Machine-learning estimates, not calculations

We ran surrogate HSE06 on Be on Hf's site next to Mn on Hf's site in monoclinic HfO2 (P21/c) (remark: shallow levels aren't counted) and found that its transition level above valence band (-4/-5) is 5.44 eV.
When B on C's site next to interstitial Mn in 4H-SiC (P63mc) is calculated with ML-predicted HSE06, the binding energy (positive if they attract) (B_C(-1) + Mn_i(+2) → B_C–Mn_i(+1)) is 1.95 eV.